Estimates from a network trained on simulations (not simulated directly)

When Pb4Si2O7F2 [P21/c] is calculated with ML-r2SCAN meta-GGA, the vibrational free energy (200 K) is 40.8 meV/atom.
We ran ML-r2SCAN+U on EuCu3Fe4O12 [Im-3] and found that its vibrational free energy (200 K) is 57.5 meV/atom.
When monoclinic C4H6O7Sr [P21] is calculated with ML-r2SCAN+rVV10, the vibrational free energy (200 K) is 172.3 meV/atom.
We ran ML-r2SCAN meta-GGA on monoclinic Cr1 F5 Zn1 [C2/c] and found that its vibrational free energy (200 K) is 41.1 meV/atom.
When orthorhombic K2 Ni1 O4 Ti1 [Pca21] is calculated with ML-r2SCAN+U, the vibrational free energy (200 K) is 39.8 meV/atom.
When rhombohedral Ba1 O8 P2 Pb2 [R-3] is calculated with ML-r2SCAN+U, the vibrational free energy (200 K) is 56.0 meV/atom.
We ran ML-r2SCAN+rVV10 on monoclinic Cd5 O8 S12 Y10 [Pc] and found that its vibrational free energy (200 K) is 24.6 meV/atom.
We ran ML-r2SCAN+rVV10 on tetragonal Ag3 Ba2 Mg1 P2 Sb1 [I-42m] and found that its vibrational free energy (200 K) is -10.0 meV/atom.
We ran ML-r2SCAN meta-GGA on SrY3Sn5Rh14 [P1] and found that its vibrational free energy (200 K) is -1.8 meV/atom.
When monoclinic Ga2 Ni6 Sc3 Sn2 [Cm] is calculated with ML-r2SCAN meta-GGA, the vibrational free energy (200 K) is 10.9 meV/atom.
When orthorhombic K1 Na1 O16 [Cmmm] is calculated with ML-r2SCAN+rVV10, the vibrational free energy (200 K) is 43.3 meV/atom.
When cubic Bi1 Co3 N1 [Pm-3m] is calculated with ML-r2SCAN meta-GGA, the vibrational free energy (200 K) is 23.4 meV/atom.
When BiBa2VO6 [R3] is calculated with ML-r2SCAN meta-GGA, the vibrational free energy (200 K) is 30.8 meV/atom.
When monoclinic Ni1 O4 Sn1 Sr1 [C2/c] is calculated with ML-r2SCAN meta-GGA, the vibrational free energy (200 K) is 48.9 meV/atom.
We ran ML-r2SCAN+U on TlCr(BF4)F2 [P1] and found that its vibrational free energy (200 K) is 37.2 meV/atom.
When monoclinic yttrium(III) telluride [P21/m] is calculated with ML-r2SCAN+rVV10, the vibrational free energy (200 K) is -14.8 meV/atom.
We ran ML-r2SCAN+rVV10 on rhombohedral Ca1 Cd4 Se5 [R3m] and found that its vibrational free energy (200 K) is -13.0 meV/atom.
When tetragonal AGGS [I-4] is calculated with ML-r2SCAN meta-GGA, the vibrational free energy (200 K) is 16.5 meV/atom.
We ran ML-r2SCAN meta-GGA on monoclinic Ac5 Br21 C2 Rb6 Zn3 [P21/m] and found that its vibrational free energy (200 K) is -21.0 meV/atom.
When hexagonal Pt1 Zr2 [P63/mmc] is calculated with ML-r2SCAN meta-GGA, the vibrational free energy (200 K) is -8.0 meV/atom.
We ran ML-r2SCAN+U on tetragonal As4 Cd1 Mn2 O14 [I-4m2] and found that its vibrational free energy (200 K) is 63.2 meV/atom.
We ran ML-r2SCAN+U on orthorhombic calcium scandate [Cmcm] and found that its vibrational free energy (200 K) is 57.6 meV/atom.
We ran ML-r2SCAN meta-GGA on Ba3SrNb2TeO12 [P21] and found that its vibrational free energy (200 K) is 43.5 meV/atom.
We ran ML-r2SCAN meta-GGA on hexagonal Ba1 Ca1 F8 Sr1 [P-62c] and found that its vibrational free energy (200 K) is 20.3 meV/atom.
We ran ML-r2SCAN meta-GGA on trigonal Ba1 Nb1 O12 Si1 V3 [P-3] and found that its vibrational free energy (200 K) is 64.0 meV/atom.
We ran ML-r2SCAN meta-GGA on orthorhombic N4 Nb1 Ti3 [Cmmm] and found that its vibrational free energy (200 K) is 61.1 meV/atom.
We ran ML-r2SCAN+rVV10 on Hg2As3Cl [C2/c] and found that its vibrational free energy (200 K) is -13.2 meV/atom.
When triclinic C10H14B2Br4MnN2O4 [P-1] is calculated with ML-r2SCAN+rVV10, the vibrational free energy (200 K) is 181.9 meV/atom.
We ran ML-r2SCAN meta-GGA on tetragonal strontium copper tellurate [I4/mmm] and found that its vibrational free energy (200 K) is 44.7 meV/atom.
We ran ML-r2SCAN meta-GGA on orthorhombic Gd2 O5 Ti1 [Cmcm] and found that its vibrational free energy (200 K) is 48.3 meV/atom.
When orthorhombic Ba3 Dy1 Fe2 O9 [Pnnm] is calculated with ML-r2SCAN+U, the vibrational free energy (200 K) is 37.6 meV/atom.
When Ti3Mn5B8Pb2O26 [P1] is calculated with ML-r2SCAN+U, the vibrational free energy (200 K) is 81.6 meV/atom.